Surrogate-model predictions for possibly hypothetical materials

kesterite SnZnCuAgSe4, Na incorporated on the Zn sublattice by ML-HSE (remark: further charges may be stable) => (0/-1) defect level above the top of the valence band 0.04 eV
MgPdAsO4 (#82), Pd on the Mg site by ML-r2SCAN with HSE06 band edges (remark: further charges may be stable) => (0/-1) defect level above the top of the valence band 1.82 eV